Surrogate-model predictions

crystal & method & remark & work of interfacial separation [J m⁻²] \\
\hline
P-6m2 NbN(10-10) on I41/amd HfSiO4(110) & ML-predicted r2SCAN+rVV10 & this method failed a lab check: work of separation & 1.37 \\
InSe(0001) [P63/mmc]/1:2 ordered perovskite Ba3MgNb2O9(11-20) & ML-predicted r2SCAN+rVV10 & - & 0.38 \\
hexagonal Ti2AlC(0001)/cubic SrTl(100) & ML-predicted r2SCAN+rVV10 & - & 2.62 \\
bcc Cs(111)/hexagonal MoC(10-10) & ML-predicted r2SCAN+rVV10 & - & 0.99 \\
hexagonal NiSb(0001)/PbFCl-type LaSF(001) & ML-predicted r2SCAN+rVV10 & this method failed a lab check: work of separation & 1.73 \\
hexagonal Nb3S4(10-10)/rhombohedral LaCuO3(11-20) & ML-predicted r2SCAN+rVV10 & - & 2.62 \\
cubic Mo3Ge(100)/C15 YNi2(100) & ML-predicted r2SCAN+rVV10 & - & 4.29 \\
cubic NaF(100)/rhombohedral LaCuO2(11-20) & ML-predicted r2SCAN+rVV10 & - & 0.49 \\